# Learned estimates of DFT results for materials that may not exist

When the Ni(111)–CaF2(111) (fluorite type) interface is calculated with ML-r²SCAN+rVV10 with HSE06 band edges, the electron barrier is 3.82 eV. We ran ML-r²SCAN+rVV10 with HSE06 band edges on Mg(0001) on TiO2(110) (brookite structure) and found that its electron barrier is 0.24 eV. We ran ML-r²SCAN+rVV10 with HSE06 band edges on the Al3Sc(111)–LaAlO3(10−14) (rhombohedral perovskite type) interface and found that its electron barrier is 1.11 eV. When the Na(110)–AlF3(01−12) (rhombohedral trifluoride type) interface is calculated with ML-r²SCAN+rVV10 with HSE06 band edges, the electron barrier is 1.70 eV. When the Al(001)–B2O3(01−11) (trigonal boria type) interface is calculated with ML-r²SCAN+rVV10 with HSE06 band edges, the electron barrier is 2.96 eV. When the Cu3Au(111)–SiO2(101) (α-cristobalite structure) interface is calculated with ML-r²SCAN+rVV10 with HSE06 band edges, the electron barrier is 4.01 eV. We ran ML-r²SCAN+rVV10 with HSE06 band edges on Cu(001) on Sr-ended SrZrO3(101) (orthorhombic perovskite structure) and found that its electron barrier is 1.77 eV. When In(101) on C(110) (diamond structure) is calculated with ML-r²SCAN+rVV10 with HSE06 band edges, the electron barrier is 4.10 eV. We ran ML-r²SCAN+rVV10 with HSE06 band edges on the Al(001)–Ca-terminated CaSnO3(010) (orthorhombic perovskite type) interface and found that its electron barrier is -0.08 eV. We ran ML-r²SCAN+rVV10 with HSE06 band edges on Zn(0001) on In2O3(01−12) (corundum structure) and found that its electron barrier is -0.23 eV. We ran ML-r²SCAN+rVV10 with HSE06 band edges on CuZn(110) on LaInO3(100) (orthorhombic perovskite structure) and found that its electron barrier is 1.54 eV. When the Mg(0001)–ThO2(110) (fluorite type) interface is calculated with ML-r²SCAN+rVV10 with HSE06 band edges, the electron barrier is 2.02 eV. When Rh(001) on ZrO2(110) (polar orthorhombic hafnia structure) is calculated with ML-r²SCAN+rVV10 with HSE06 band edges, the electron barrier is 2.59 eV. When Zr(0001) on Sr-ended SrZrO3(101) (orthorhombic perovskite structure) is calculated with ML-r²SCAN+rVV10 with HSE06 band edges, the electron barrier is 0.82 eV. When the CuZn(110)–Y2Si2O7(111) (thortveitite type) interface is calculated with ML-r²SCAN+rVV10 with HSE06 band edges, the electron barrier is 2.58 eV. When the TiN(001)–Sn-terminated CaSnO3(010) (orthorhombic perovskite type) interface is calculated with ML-r²SCAN+rVV10 with HSE06 band edges, the electron barrier is 0.48 eV. When the Ag(001)–NaCl(110) (rock salt type) interface is calculated with ML-r²SCAN+rVV10 with HSE06 band edges, the electron barrier is 2.62 eV. We ran ML-r²SCAN+rVV10 with HSE06 band edges on the Mg(0001)–BaO-terminated BaZrO3(001) (cubic perovskite type) interface and found that its electron barrier is 0.92 eV. When Rh(001) on ScN(001) (rock salt structure) is calculated with ML-r²SCAN+rVV10 with HSE06 band edges, the electron barrier is 0.12 eV. We ran ML-r²SCAN+rVV10 with HSE06 band edges on the AgMg(110)–SrO(110) (rock salt type) interface and found that its electron barrier is 1.25 eV. We ran ML-r²SCAN+rVV10 with HSE06 band edges on the Rh(001)–Ca-terminated CaTiO3(010) (orthorhombic perovskite type) interface and found that its electron barrier is 1.25 eV. When the Pb(111)–AlF3(10−10) (rhombohedral trifluoride type) interface is calculated with ML-r²SCAN+rVV10 with HSE06 band edges, the electron barrier is 1.60 eV. When Li(110) on Sc2O3(110) (bixbyite structure) is calculated with ML-r²SCAN+rVV10 with HSE06 band edges, the electron barrier is 1.05 eV.